Rough figures, taken from calculations and perturbed at random

{"formula": "alpha-Al2O3", "sg": "R-3c", "case": "Cu atom at an interstitial site", "xc": "approximate HSE06", "+3/+2 level below the conduction band minimum [eV]": 7.31}